Estimates, from a fitted model

# ML-estimated band gap [eV]; ML-estimated Youngs modulus [gigapascals]; ML-estimated formation enthalpy per atom [eV/atom]; ML-estimated coefficient of thermal conductivity [W/(m K)]; ML-estimated optical dielectric constant
Co(SnP)3 | 0.48 130 -0.25 4.2 22
KEuGeTe4 | 1.0 22 -0.9 0.72 8.0
KEuCl3 | 3.1 29 -2.6 1.1 2.6
RbYGeS4 | 3.2 37 -1.5 1.3 4.7
Ho2SiS5 | 2.7 90 -1.8 1.6 6.4
Na2Cd3(SnO3)4 | 3.3 160 -1.8 4.4 3.8
Rb2Ga2Se5 | 2.1 28 -1.0 0.9 4.8
Ag2La2Sb2S9 | 1.8 51 -1.0 0.74 7.9
NiO0.66F0.34 | 3.7 180 -1.4 13 4.4
Ba3Sm2H2O5 | 3.5 100 -2.7 1.7 4.3
ZnCd2F6 | 6.7 80 -2.5 2.7 2.3
Rb4Sb2PdCl12 | 1.7 20 -1.5 0.49 3.7
Dy0.04Ce0.96MoClO4 | 2.5 80 -2.7 2.2 3.9
orthorhombic K2CuO2 (space group Immm) | 1.7 55 -1.3 2.7 3.5
Rb2SiCl6 | 5.4 16 -1.9 0.78 2.7
K2AgBO3 | 3.0 37 -1.8 1.3 2.8